Estimated by a model fitted to DFT

{"compound": "bulk 2H-WS2", "system": "As on S's site next to Ta on W's site", "method": "estimated HSE06", "remark": "shallow levels aren't counted", "location of ε(0/-1) above the valence band edge [eV]": 0.36}
{"compound": "ZnTe", "space_group": "F-43m", "system": "interstitial La diffusion, zinc-blende, charge +3", "method": "estimated r2SCAN", "migration barrier [eV]": 1.28}
{"compound": "wurtzite BeO", "system": "Nb at a site normally held by Be and substitutional Sc on the Be site on neighbouring sites", "method": "ML-predicted HSE06", "neutral-state association energy [eV]": 2.4}
{"compound": "C", "space_group": "Fd-3m", "system": "interstitial N atom paired with Ag at a site normally held by C at nearest-neighbour distance", "method": "ML-HSE06", "remark": "shallow levels aren't counted", "E(+1/0) − E_VBM [eV]": 0.9}
{"compound": "rhombohedral LaAlO3", "system": "S_O-Cl_i pair", "method": "estimated HSE06", "fixed-charge binding energy (q = 0) [eV]": 0.41}
{"compound": "3C-carborundum", "system": "pair made of a vacant C site and a vanadium-for-C substitution", "method": "ML-HSE", "complex binding energy (positive if bound) for vanadium(C)• + Va(C)•• -> (vanadium(C)–Va(C))••• [eV]": 0.04}
{"compound": "litharge-type SnO", "system": "Cl on O's site next to Li on Sn's site", "method": "ML-predicted HSE06", "binding energy (positive if they attract) (between neutral defects) [eV]": 1.25}
{"compound": "HfO2", "space_group": "Pca21", "system": "Fe at a site normally held by Hf adjacent to substitutional Si on the Hf site", "method": "ML-HSE06", "binding energy (positive if they attract) (Fe_Hf(0) + Si_Hf(0) → Fe_Hf–Si_Hf(0)) [eV]": 0.38}
{"compound": "AlAs", "space_group": "F-43m", "system": "Ca migration by the interstitial mechanism, zinc-blende, charge +2", "method": "ML-estimated r2SCAN", "energy barrier for diffusion (excluding formation) [eV]": 1.56}
{"compound": "ZrO2", "space_group": "P21/c", "system": "mobile interstitial Mn carrying total charge +1, monoclinic", "method": "ML-predicted r2SCAN", "migration energy [eV]": 2.87}
{"compound": "bcc Mo", "system": "vacancy-assisted Te on Mo sites (with V_Mo)", "method": "ML-estimated r2SCAN", "diffusion barrier [eV]": 1.78}
{"compound": "α-GaN", "system": "Cu_Ga substitution paired with the Ga vacancy", "method": "ML-estimated HSE06", "association energy for Cu_Ga(-1) + v_Ga(-1) → Cu_Ga–v_Ga(-2) [eV]": 0.32}
{"compound": "w-AlN", "system": "Ge on Al's site next to Mn on Al's site", "method": "surrogate HSE06", "binding energy of the pair in charge state +3 [eV]": -1.1}
{"compound": "MgO", "space_group": "Fm-3m", "system": "Zn substituting for Mg beside Sc substituting for Mg", "method": "ML-predicted HSE06", "binding energy (positive if they attract) (Sc_Mg(0) + Zn_Mg(0) → Sc_Mg–Zn_Mg(0)) [eV]": 0.47}
{"compound": "HfSiO4", "system": "P on interstitial sites carrying total charge +3, zircon-type", "method": "ML-predicted r2SCAN", "migration energy [eV]": 2.04}
{"compound": "ceria (CeO2)", "space_group": "Fm-3m", "system": "substitutional Zn on the Ce sublattice next to interstitial Cu", "method": "ML-estimated HSE06", "remark": "shallow levels aren't counted", "+2/+1 thermodynamic level (from VBM) [eV]": 0.62}
{"compound": "trigonal GeO2", "space_group": "P3_121", "system": "interstitial vanadium diffusion, α-quartz, q = +3", "method": "estimated DFT (r2SCAN)", "migration barrier [eV]": 0.89}
{"compound": "Al2O3", "space_group": "C2/m", "system": "vacancy-assisted P on O sites (with V_O) carrying total charge +1, θ-phase", "method": "ML-predicted r2SCAN", "migration barrier [eV]": 2.77}
{"compound": "cubic BN", "system": "As on B's site next to Sc on B's site", "method": "estimated HSE06", "binding energy (positive if they attract) (As_B(+1) + Sc_B(0) → As_B–Sc_B(+1)) [eV]": 0.15}
{"compound": "zinc-blende ZnS", "space_group": "F-43m", "system": "nearest-neighbor pair of substitutional titanium on the zinc sublattice and substitutional antimony on the zinc sublattice", "method": "ML-predicted HSE06", "binding energy (positive if they attract) (Sb_Zn(+1) + Ti_Zn(+1) → Sb_Zn–Ti_Zn(+2)) [eV]": -0.24}
{"compound": "Hf0.5Zr0.5O2 in hafnia's polar orthorhombic form, with Hf and Zr in alternate (001) planes", "system": "In on Zr's site next to Ti on Hf's site", "method": "ML-predicted HSE06", "remark": "shallow levels aren't counted", "+1/0 charge-state transition energy above the VBM [eV]": 0.63}
{"compound": "diamond-cubic Ge", "space_group": "Fd-3m", "system": "beryllium substituting for germanium paired with a vacant germanium site", "method": "ML-predicted HSE06", "remark": "shallow levels aren't counted", "E(-2/-3) − E_VBM [eV]": 0.63}
{"compound": "bixbyite Y2O3", "system": "H_i interstitial beside interstitial copper", "method": "surrogate HSE06", "remark": "shallow levels aren't counted", "ε(+2/0) above the valence band maximum [eV]": 3.14}
{"compound": "InGaAs2", "space_group": "P-4m2", "system": "interstitial lutetium diffusion, ordered zinc-blende, charge +1", "method": "estimated r2SCAN", "kinetic barrier to long-range diffusion [eV]": 1.14}
{"compound": "Cu2O", "space_group": "Pn-3m", "system": "platinum migration by the interstitial mechanism, cuprite, charge 0", "method": "surrogate HSE06", "kinetic barrier to long-range diffusion [eV]": 0.98}
{"compound": "zinc-blende GaAs", "space_group": "F-43m", "system": "extra, interstitial Be atom next to an extra, interstitial Cl atom", "method": "ML-HSE06", "remark": "shallow levels aren't counted", "thermodynamic +1/-1 level above the valence band [eV]": 1.27}
{"compound": "silicon", "system": "complex of sulfur at a silicon site and a manganese interstitial", "method": "ML-estimated HSE06", "binding energy (positive if they attract) (S_Si(+1) + Mn_i(+1) → S_Si–Mn_i(+2)) [eV]": 0.78}
{"compound": "α-quartz SiO2", "system": "nearest-neighbour configuration of the N interstitial and one C atom in place of a host Si atom", "method": "estimated HSE06", "binding energy (positive if they attract) (C_Si(0) + N_i(+1) → C_Si–N_i(+1)) [eV]": 1.87}
{"compound": "zinc-blende GaP", "space_group": "F-43m", "system": "nearest-neighbour pair of Ge at a site normally held by Ga and interstitial Ga", "method": "estimated HSE06", "neutral binding energy [eV]": 1.05}
{"compound": "zinc-blende GaSb", "system": "Cr at an interstitial site with Zr occupying one Ga site as its nearest neighbour", "method": "surrogate HSE06", "binding energy at E_F = the conduction band's bottom [eV]": 0.33}
{"compound": "B4 ZnO", "system": "Si on O's site next to Ti on Zn's site", "method": "ML-estimated HSE06", "complex binding energy, Si_O(0) + Ti_Zn(+2) → Si_O–Ti_Zn(+2) [eV]": 0.39}
{"compound": "InGaZnO4", "space_group": "P2/m", "system": "W substituting for In and W occupying one In site on neighbouring sites, an ordered alloy", "method": "ML-HSE06", "remark": "shallow levels aren't counted", "transition level above valence band (+6/+4) [eV]": 1.48}